# Output of a DFT surrogate (not first-principles results)

At the ML-DFT-r2SCAN level, ZrTaNbOx glass (Zr:Ta:Nb = 73:16:11) (remark: a learned potential made the glass) shows a static relative permittivity of 23.